compound, theory, remark, interfacial work of separation [J/m^2]
SiC(10−10) (4H type) with a W(110) overlayer, ML-r²SCAN+rVV10, this method failed a lab check, 4.19
rock salt-structured NaF(110) with a Ni(001) overlayer, ML-r²SCAN+rVV10, this method failed a lab check, 0.76
Pd(111) on NbB(010) (CrB structure), ML-r²SCAN+rVV10, this method failed a lab check, 4.88
Rh(111) on Ta2O5(110) (B-type pentoxide structure), ML-r²SCAN+rVV10, this method failed a lab check, 1.41
Mo-terminated tungsten carbide-structured MoC(0001) with an Ag(001) overlayer, ML-r²SCAN+rVV10, this method failed a lab check, 2.91
Na(110) on PtCoO2(01−12) (delafossite structure), ML-r²SCAN+rVV10, this method failed a lab check, 1.85
BaO-terminated cubic perovskite-structured BaSnO3(001) with a Cu(111) overlayer, ML-r²SCAN+rVV10, this method failed a lab check, 0.71
rock salt-structured NbC(001) with a Pd(001) overlayer, ML-r²SCAN+rVV10, this method failed a lab check, 3.24
β-NaFeO2-structured MgSiN2(010) with an Ir(111) overlayer, ML-r²SCAN+rVV10, this method failed a lab check, 2.25
N-terminated TaN(11−21) (ε-TaN type) with an AgMg(110) overlayer, ML-r²SCAN+rVV10, this method failed a lab check, 1.95
CuAl2-structured Ta2Si(112) with a Pd(001) overlayer, ML-r²SCAN+rVV10, this method failed a lab check, 5.00
rutile-structured IrO2(110) with a Na(110) overlayer, ML-r²SCAN+rVV10, this method failed a lab check, 2.52